This document contains no calculations or measurements, only machine-learned estimates of what each named method would give. Some random noise has been added.

As for one gold atom in an interstitial position held at the Al2V complex in α-Ge, the interstitial trapping energy (energy before capture minus energy after, neutral charge states throughout) with surrogate HSE06 comes out at 4.6 eV.
With surrogate r2SCAN, the segregation energy (dopant energy at the best interface site minus that inside the semiconductor) for the O_i defect in the interfacial region of Yb/Si(111) (remark: an idealized interface) is about -2.1 eV.
Surrogate HSE06 | the silver-aluminum pair (Ag$_{\mathrm{i}}$–Al$_{\mathrm{i}}$) in rutile SnO$_{2}$ (P4$_{2}$/mnm, No. 136) | binding energy (positive if they attract) (between neutral defects) | 0.2 eV
For the binding energy (positive if they attract) (between neutral defects) for a selenium vacancy adjacent to rhenium replacing zinc (V(Se)–Re(Zn)) in cubic ZnSe, the surrogate HSE06 value is 0.8 eV.
The short answer is that the surrogate HSE06 binding energy E<sub>b</sub> (neutral pair from neutral constituents, > 0 is attractive) for Nb on Si's site next to Se on Si's site in zinc-blende SiGe (F-43m, an ordered alloy) is about 0.88 eV.
Surrogate HSE06 puts the E_bind for neutral pair from neutral constituents (positive means attraction) for the platinum–vacancy complex (Pt_Ga–V_Ga) in zinc blende GaAs (F-43m) at 0.3 eV.
Method: surrogate HSE06; property: binding energy Eb for neutral defects (positive means attraction); structure: Ba on Si's site next to Pd on Si's site in diamond cubic Si (Fd-3m); value: 1.9 eV.
